A fitted model's guesses for materials that may not exist (not calculations).

According to ML-HSE, CaAcAsSe (R3m) has an estimated VBM–CBM gap of 1.4 eV. According to ML-GW (G0W0@r²SCAN), Ag2Al2SeTe3 (C2) has an estimated VBM–CBM gap of 2.3 eV. At the ML-HSE level, BaGa2As2O7 (R32) shows an estimated VBM–CBM gap of 5.5 eV. According to ML-HSE, Na2BaThF8 (C2) has an estimated VBM–CBM gap of 8.9 eV. According to ML-HSE, TlNdAg2S3 (Pnma) (remark: 4f levels left out) has an estimated VBM–CBM gap of 2.2 eV. According to ML-HSE, CuNi2Ag16Se3S6 (Cm) has an estimated VBM–CBM gap of 0.1 eV. According to ML-HSE, K2Pt3S4 (Fmmm) has an estimated VBM–CBM gap of 2.2 eV. According to ML-DD-RSH-CAM with spin-orbit coupling, Ca12Ge4TeSe7S8 (Cmc21) has an estimated VBM–CBM gap of 1.6 eV.